Calculated results with some random noise added

formula; case; theory; remark; acceptor ionization energy (-1/0) [eV]
m-hafnia; N_O–Sr_Hf; approximate hybrid DFT (HSE06); "N_O–Sr_Hf(0) has rearranged away from the named sites; the host may rearrange around N_O–Sr_Hf(0)"; 1.99